Estimated by a model fitted to DFT

compound	theory	remark	ideal work of separation [J m-2]
WP2 (010) (Cmc2_1)/W5Si3 (100) (I4/mcm) junction	surrogate r2SCAN+rVV10	-	2.33
Ag3Sn (100) (Pmmn)/TiC (100) (Fm-3m) junction	surrogate r2SCAN+rVV10	-	1.53
Cmcm CsCuO(110) on R-3m CuCrO2(1-102)	surrogate r2SCAN+rVV10	-	0.53
P63/mmc Dy(10-10) on P63/mmc Be(0001)	surrogate r2SCAN+rVV10	-	2.75
Cu (111) bonded to Mo2C (111)	surrogate r2SCAN+rVV10	this method has passed no lab check, and failed one on pairs that react	3.09
VNi3 (001) (I4/mmm)/OsAl2 (001) (I4/mmm) junction	surrogate r2SCAN+rVV10	this method failed a lab check: work of separation	3.92
TiAl (001) (P4/mmm)/ThP (100) (Fm-3m) junction	surrogate r2SCAN+rVV10	-	2.68
Pt (111) (Fm-3m)/SiS2 (100) (Ibam) junction	surrogate r2SCAN+rVV10	this method failed a lab check: work of separation	1.09
Sc2S3 (001) (Fddd)/Cu2SiS3 (010) (Cc) junction	surrogate r2SCAN+rVV10	-	1.24
VIr3 (100) (Pm-3m)/Si (100) (Fd-3m) junction	surrogate r2SCAN+rVV10	this method failed a lab check: work of separation	5.85
YbPd (110) (Pm-3m)/InBi (001) (P4/nmm) junction	surrogate r2SCAN+rVV10	-	1.48
Yb (111) (Fm-3m)/MoSi2 (101) (I4/mmm) junction	surrogate r2SCAN+rVV10	-	2.61